Surrogate-model predictions for possibly hypothetical materials.

With ML-r2SCAN+U+rVV10, we obtain for Sr4La4Tl3CrTc4O24 in P-1, triclinic (at 300 K) a lattice thermal conductivity without isotope scattering of 1.8 W/m-K.